# Predictions of a model fitted to DFT for known or invented materials (not first-principles results)

Pb3SrTe4 [I-4m2], Pb and Sr on each other's sites, charge: 0 by ML-r²SCAN+rVV10 -> energy cost of swapping two nearby atoms -0.04 eV
IrAu2Sn6 [Immm], Ir and Au on each other's sites, charge: 0 by ML-r2SCAN meta-GGA -> energy cost of swapping two nearby atoms 0.30 eV
monoclinic CuMgF₄ [C2/c], Cu/Mg site exchange, charge: 0 by ML-r²SCAN+U -> energy cost of swapping two nearby atoms 0.61 eV
rhombohedral TaNaN₂ [R-3m], Ta/Na site exchange, charge: 0 by ML-r2SCAN meta-GGA -> energy cost of swapping two nearby atoms 3.14 eV
MnGeO4 [Cmmm], Ge and Mn on each other's sites, charge: 0 by ML-r²SCAN+U -> energy cost of swapping two nearby atoms 0.10 eV
InGaSb2PdPtRh2 [Pm], Rh and In on each other's sites, charge: 0 by ML-r2SCAN meta-GGA -> energy cost of swapping two nearby atoms 2.19 eV
AlN [F-43m], Al and N on each other's sites, charge: 0 by ML-r2SCAN meta-GGA -> energy cost of swapping two nearby atoms 14.38 eV
MgNi2In [Fm-3m], In and Mg on each other's sites, charge: 0 by ML-r2SCAN meta-GGA -> energy cost of swapping two nearby atoms 0.44 eV
monoclinic AgY₂Ge [P2₁/m], Ge/Y site exchange, charge: 0 by ML-r2SCAN meta-GGA -> energy cost of swapping two nearby atoms 4.33 eV
triclinic InNiSr₄ [P-1], Sr/Ni site exchange, charge: 0 by ML-r2SCAN meta-GGA -> energy cost of swapping two nearby atoms 2.10 eV
orthorhombic Tb₄Fe₅Si₅Ni₆ [Ibam], Tb/Ni site exchange, charge: 0 by ML-r2SCAN meta-GGA -> energy cost of swapping two nearby atoms 2.70 eV
tetragonal TaYN [P4/nmm], Ta/Y site exchange, charge: 0 by ML-r2SCAN meta-GGA -> energy cost of swapping two nearby atoms 4.00 eV
monoclinic Sc₅RbTe₈ [C2/m], Sc/Rb site exchange, charge: 0 by ML-r2SCAN meta-GGA -> energy cost of swapping two nearby atoms 2.89 eV
La7N7O30 [R-3], La and N on each other's sites, charge: 0 by ML-r²SCAN+U -> energy cost of swapping two nearby atoms 4.32 eV
tetragonal Pd₂MgSi₂ [I4/mmm], Pd/Si site exchange, charge: 0 by ML-r2SCAN meta-GGA -> energy cost of swapping two nearby atoms 1.11 eV
Mn6GaGe [P-6m2], Mn and Ge on each other's sites, charge: 0 by ML-r2SCAN meta-GGA -> energy cost of swapping two nearby atoms 0.70 eV
cubic Ir₄LuLa [F-43m], Ir/Lu site exchange, charge: 0 by ML-r2SCAN meta-GGA -> energy cost of swapping two nearby atoms 3.49 eV
cubic Sc₄TiZr₃ [Pm-3m], Ti/Zr site exchange, charge: 0 by ML-r2SCAN meta-GGA -> energy cost of swapping two nearby atoms -0.15 eV
monoclinic Ca₇Si₂NbAs₉ [P2₁/m], Si/Nb site exchange, charge: 0 by ML-r2SCAN meta-GGA -> energy cost of swapping two nearby atoms 1.82 eV
orthorhombic CuRbCsAs [Pmn2₁], Rb/Cu site exchange, charge: 0 by ML-r2SCAN meta-GGA -> energy cost of swapping two nearby atoms 1.75 eV
hexagonal Ga₃Mg₃Sc₂ [P6₃/mcm], Ga/Mg site exchange, charge: 0 by ML-r2SCAN meta-GGA -> energy cost of swapping two nearby atoms 0.86 eV
orthorhombic GaRu₄Ti₃ [Pmmm], Ru/Ga site exchange, charge: 0 by ML-r2SCAN meta-GGA -> energy cost of swapping two nearby atoms 0.44 eV
triclinic PtNi₇Ge₈ [P-1], Ni/Pt site exchange, charge: 0 by ML-r2SCAN meta-GGA -> energy cost of swapping two nearby atoms 0.08 eV
tetragonal AgCu₂Zr₂ [P4/mbm], Ag/Zr site exchange, charge: 0 by ML-r2SCAN meta-GGA -> energy cost of swapping two nearby atoms 1.42 eV
triclinic YLa₅Ge₄ [P1], Ge/La site exchange, charge: 0 by ML-r2SCAN meta-GGA -> energy cost of swapping two nearby atoms 3.70 eV
Ca3Gd5Ga2AgIr2 [P4/mmm], Ag and Ga on each other's sites, charge: 0 by ML-r2SCAN meta-GGA -> energy cost of swapping two nearby atoms 0.08 eV
tetragonal SnNiMg [P4/nmm], Ni/Mg site exchange, charge: 0 by ML-r2SCAN meta-GGA -> energy cost of swapping two nearby atoms 1.74 eV
trigonal Mn₃₁Si₁₂ [P321], Mn/Si site exchange, charge: 0 by ML-r2SCAN meta-GGA -> energy cost of swapping two nearby atoms 0.88 eV
tetragonal AuLa₃KCs₁₁Br₂₄ [I4/mmm], K/Au site exchange, charge: 0 by ML-r²SCAN+rVV10 -> energy cost of swapping two nearby atoms 1.35 eV
orthorhombic SnIr₂Sb [Pmmn], Ir/Sb site exchange, charge: 0 by ML-r2SCAN meta-GGA -> energy cost of swapping two nearby atoms 3.15 eV
Nb5Si3B [P63/mcm], B and Si on each other's sites, charge: 0 by ML-r2SCAN meta-GGA -> energy cost of swapping two nearby atoms 2.74 eV
tetragonal Fe₂MgO₆ [P4₂/mnm], Mg/Fe site exchange, charge: 0 by ML-r2SCAN meta-GGA -> energy cost of swapping two nearby atoms 0.69 eV